Surrogate-model predictions for known or invented materials:

According to ML-DFT (r2SCAN), Ba3Sn2B6PtO18 (R-3) has a predicted E_gap of 3.14 eV.
According to ML-r2SCAN, from the Fermi surface, In3AlLi2Ge2 (R-3m, no. 166) has an average unscreened plasma frequency of 4.85 eV.
At the ML-r2SCAN+rVV10 level, GaTe (R3m) (at 300 K) shows a phonon thermal conductivity of the isotopically pure crystal of 12.6 W m-1 K-1.
According to ML-DFT (r2SCAN), Ca2Au2Pb (P4/mbm) has a plasma frequency of 5.15 eV.
At the ML-r2SCAN+rVV10 with HSE06 band edges level, Pd(001) on Li3PO4(110) (lithiophosphate structure) shows an n-type SBH of 5.02 eV.
According to ML-r2SCAN+U and HSE06, MnSbGeO6 (P42nm) has an ε_s of 12.6.
According to ML-r2SCAN+rVV10, amorphous BaNbS (atomic ratio Ba:Nb:S = 78:6:16) (remark: a learned potential made the glass) has a Young's modulus of elasticity of 17.8 GPa.
According to ML-r2SCAN with HSE06 band edges, the InAs(100)/Nb6C5 interface (remark: this method failed a lab check) has an n-type SBH of -0.49 eV.
According to ML-HSEsol, La14CePtBr20N7 (Cm) has an optical dielectric constant of 4.95.
According to ML-DFT (r2SCAN), the (100) surface of SnCdNi6N2 (Fm-3m, no. 225) has an electron work function of 4.54 eV.
According to ML-r2SCAN, quasi-harmonic to first order, NiSrC (C2/m, no. 12) has an α_V/3 at 300 K (r2SCAN) of 10.5 ×10⁻⁶ K⁻¹.
According to ML-r2SCAN+U, NbV3O4(PO4)4 (I4) has a hole effective mass of 5.4 m0.